Learned estimates of DFT results for possibly hypothetical materials (not first-principles results):

With ML-r2SCAN+D4, we obtain for LaLiTe₃ (R-3m) a shear modulus G of 10.1 GPa.
With ML-r2SCAN meta-GGA, we obtain for MnPd₃Pt₄ (R3) a shear modulus G of 59 GPa.
With ML-r2SCAN meta-GGA, we obtain for NiAt2 (R-3m) a shear modulus G of 9.0 GPa.
With ML-r2SCAN meta-GGA, we obtain for Al₅Au₂Ca₂Ni (R3m) a shear modulus G of 45.2 GPa.
With ML-r2SCAN meta-GGA, we obtain for Br₂Hf₂Te (P6₃/mmc) a shear modulus G of 16.6 GPa.
With ML-r2SCAN meta-GGA, we obtain for B₃PtTi₂ (P-3m1) a shear modulus G of 139 GPa.
Calculations on Al₁₈CoMg₈Sr₂ (Amm2) with ML-r2SCAN meta-GGA yield a shear modulus G of 36.5 GPa.
Calculations on AlGeY₄ (P4/mcc) with ML-r2SCAN meta-GGA yield a shear modulus G of 34.1 GPa.
Calculations on La₁₆Ni₇O₄₈Pu₈Zn (P-1) with ML-r2SCAN+U yield a shear modulus G of 60 GPa.
With ML-r2SCAN+rVV10, we obtain for Ba₂BiO (Fd-3m) a shear modulus G of 12.8 GPa.
Calculations on B₂Cs₇Cu₇Hf₁₄Se₃₉Sr (P-1) with ML-r2SCAN meta-GGA yield a shear modulus G of 13.7 GPa.
Calculations on Y₂Zn (I4/mmm) with ML-r2SCAN meta-GGA yield a shear modulus G of 33.8 GPa.